Surrogate-model predictions

compound; case; theory; result
zinc-blende GaAs; interstitial Na atom in the first coordination shell of the P_Ga substitutional defect; estimated HSE06; binding energy of the +1 complex 0.38 eV
3C-SiC; single Bi atom replacing Si with S on the C sublattice as its nearest neighbour; ML-predicted HSE06; binding energy for E_F pinned at mid-gap -1.38 eV